These calculated values have been blurred a little, so none is exact

bcc Ta, Ta-vacancy-assisted migration of Ta-site Cr by approximate DFT-r2SCAN -> three-dimensional migration energy 0.95 eV
rutile GeO2, interstitial Sn (Sn_{i}) diffusion, charge state +2 by approximate DFT-HSE06 (remark: r2SCAN's barrier changed by -0.31 eV from the smaller supercell to the larger, so it may not be converged in the cell's size; In r2SCAN, at the highest saddle, a mostly filled level lies 0.25 eV above the host's conduction edge, so with that method's gap the defect may not hold this charge there) -> energy barrier for migration within the (0 0 1) plane 3.5 eV
CaF2 (Fm-3m), Zr migration by the interstitial mechanism, fluorite-type, charge +2, unpaired electrons: 2 by approximate DFT-HSE06 (remark: r2SCAN's barrier changed by -0.58 eV from the smaller supercell to the larger, so it may not be converged in the cell's size; The lowest form's or the saddle's largest moves, in the smaller cell and then in HSE06, add up to over 0.8 Å, so HSE06's value is less sure) -> three-dimensional migration energy 2.97 eV
ZrSiO4 (I41/amd), Co migration by the interstitial mechanism, zircon-type, charge +3 by approximate DFT-r2SCAN (remark: At the highest saddle the closed shell isn't the lowest electronic state; If the spin changes on the way, to 4 unpaired electrons, the barrier in r2SCAN could be as low as 1.07 eV; If the spin changes on the way, to 4 unpaired electrons, the barrier in HSE06 could be as low as 0.86 eV; If the spin changes on the way, to 2 unpaired electrons, the barrier in r2SCAN in the smaller cell could be as low as 1.23 eV) -> ΔE_m ([0 0 1] direction) 1.77 eV
MgO (Fm-3m), Li migration by the interstitial mechanism, rock-salt, charge +1 by approximate DFT-HSE06 -> three-dimensional migration energy 1.19 eV
zinc-blende GaAs, interstitial Mo (Mo_{i}) diffusion, charge state 0 by approximate DFT-r2SCAN (remark: If the spin changes on the way, to 4 unpaired electrons, the barrier in r2SCAN could be as low as 1.26 eV; If the spin changes on the way, to 4 unpaired electrons, the barrier in HSE06 could be as low as 1.27 eV; If the spin changes on the way, to 2 unpaired electrons, the barrier in r2SCAN in the smaller cell could be as low as 1.69 eV) -> three-dimensional migration energy 2.2 eV
fcc Ni, Ni-vacancy-assisted migration of Ni-site Nb by approximate DFT-r2SCAN -> three-dimensional migration energy 1.03 eV
bulk 2H-WS2, interstitial Si (Si_{i}) diffusion, charge state +2 by approximate DFT-r2SCAN (remark: r2SCAN's barrier changed by -0.11 eV from the smaller supercell to the larger, so it may not be converged in the cell's size) -> energy barrier for migration within the (0 0 1) plane 1.38 eV
SnO (P4/nmm), C migration by the interstitial mechanism, tetragonal, charge -2 by approximate DFT-HSE06 (remark: In r2SCAN a form with the displaced host atom further from the guest, or the host further rearranged, lies up to 0.8 eV below the lowest compact form) -> energy barrier for migration within the (0 0 1) plane 1.04 eV
ordered zinc-blende In0.5Ga0.5As, interstitial Zr (Zr_{i}) diffusion, charge state +2 by approximate DFT-HSE06 -> energy barrier for migration within the (0 0 1) plane 1.13 eV
garnet Y3Al5O12, interstitial Mo (Mo_{i}) diffusion, charge state +2, unpaired electrons: 2 by approximate DFT-r2SCAN -> three-dimensional migration energy 1.16 eV
TiN (Fm-3m), As migration by the vacancy mechanism, rock-salt, on N's site, paired with a vacancy of N by approximate DFT-r2SCAN -> three-dimensional migration energy 3.94 eV